Estimated by a model fitted to DFT

Within ML-estimated r²SCAN+rVV10, I4/mcm Pt3Ge(101) on Pm-3m VIr3(111) is found to have a work of interfacial separation of 4.37 J/m^2.